Surrogate-model predictions

- monoclinic HfO2 [P21/c], Ta_Hf-Ti_Hf pair: surrogate HSE06 (remark: shallow levels aren't counted) 0/-1 level below the conduction band minimum 0.91 eV